Learned estimates of DFT results for real and hypothetical materials.

We ran ML-r2SCAN+rVV10 shifted to the HSE06 gap on Al8H20N4P2Se2 in P2_1/c, no. 14 and found that its energy at which direct absorption first reaches 10 per micrometre is 4.3 eV. We ran ML-r2SCAN shifted to the HSE06 gap on Au2PbCr2CaS8 in P2_1/c, no. 14 and found that its energy at which direct absorption first reaches 10 per micrometre is 2.1 eV. We ran ML-r2SCAN shifted to the HSE06 gap on ZnSiO3 in R3c, no. 161 and found that its energy at which direct absorption first reaches 10 per micrometre is 7.0 eV. We ran ML-r2SCAN shifted to the HSE06 gap on ScAg2YS4 in Imma, no. 74 and found that its energy at which direct absorption first reaches 10 per micrometre is 3.2 eV. When NbSr3P3O in P2, no. 3 is calculated with ML-r2SCAN+rVV10 shifted to the HSE06 gap, the energy at which direct absorption first reaches 10 per micrometre is 2.3 eV. When SnGaNaP2 in R3m, no. 160 is calculated with ML-r2SCAN shifted to the HSE06 gap, the energy at which direct absorption first reaches 10 per micrometre is 2.5 eV. We ran ML-r2SCAN+U shifted to the HSE06 gap on TaMnCr2O6 in P1, no. 1 and found that its energy at which direct absorption first reaches 10 per micrometre is 3.2 eV. When CsCaVF6 in C2 is calculated with ML-r2SCAN+U shifted to the HSE06 gap, the energy at which direct absorption first reaches 10 per micrometre is 7.7 eV. We ran ML-r2SCAN+U shifted to the HSE06 gap on FeBa2TlO5 in Ima2, no. 46 and found that its energy at which direct absorption first reaches 10 per micrometre is 3.3 eV. When In2SrP2 in P2/m, no. 10 is calculated with ML-r2SCAN shifted to the HSE06 gap, the energy at which direct absorption first reaches 10 per micrometre is 2.4 eV. When TaNiLaCaO6 in P-1, no. 2 is calculated with ML-r2SCAN+U shifted to the HSE06 gap, the energy at which direct absorption first reaches 10 per micrometre is 5.5 eV. When ScCs2Br2Cl4 in I4/mmm, no. 139 is calculated with ML-r2SCAN+U+rVV10 shifted to the HSE06 gap, the energy at which direct absorption first reaches 10 per micrometre is 2.5 eV. We ran ML-r2SCAN shifted to the HSE06 gap on ReCsO2Br4 in P2_1/c, no. 14 and found that its energy at which direct absorption first reaches 10 per micrometre is 2.4 eV. When RbN3 in I4/mcm, no. 140 is calculated with ML-r2SCAN shifted to the HSE06 gap, the energy at which direct absorption first reaches 10 per micrometre is 6.3 eV. When Al4MnSc3Mg4F24 in Amm2, no. 38 is calculated with ML-r2SCAN shifted to the HSE06 gap, the energy at which direct absorption first reaches 10 per micrometre is 6.4 eV. When ZnKLaF6 in P4_2nm, no. 102 is calculated with ML-r2SCAN shifted to the HSE06 gap, the energy at which direct absorption first reaches 10 per micrometre is 9.0 eV. When K2LiCrI6 in P-3m1 is calculated with ML-r2SCAN+U+rVV10 shifted to the HSE06 gap, the energy at which direct absorption first reaches 10 per micrometre is 2.6 eV. When Te11H15ClO3 in P-1 is calculated with ML-r2SCAN+rVV10 shifted to the HSE06 gap, the energy at which direct absorption first reaches 10 per micrometre is 2.1 eV. We ran ML-r2SCAN shifted to the HSE06 gap on RbLiN2H4W2O6 in P-1, no. 2 and found that its energy at which direct absorption first reaches 10 per micrometre is 5.8 eV. When Pb2CsI5 in I4/mcm, no. 140 is calculated with ML-r2SCAN+rVV10 shifted to the HSE06 gap, the energy at which direct absorption first reaches 10 per micrometre is 3.5 eV. When Ga3Sc5Ca8O20 in P1, no. 1 is calculated with ML-r2SCAN+U shifted to the HSE06 gap, the energy at which direct absorption first reaches 10 per micrometre is 6.2 eV. We ran ML-r2SCAN shifted to the HSE06 gap on HfK2F6 in P-62m, no. 189 and found that its energy at which direct absorption first reaches 10 per micrometre is 9.9 eV. When TiGa2CaO6 in Pnn2, no. 34 is calculated with ML-r2SCAN shifted to the HSE06 gap, the energy at which direct absorption first reaches 10 per micrometre is 5.3 eV. When Ti6NiBi3N20 in C2 is calculated with ML-r2SCAN+U shifted to the HSE06 gap, the energy at which direct absorption first reaches 10 per micrometre is 1.7 eV.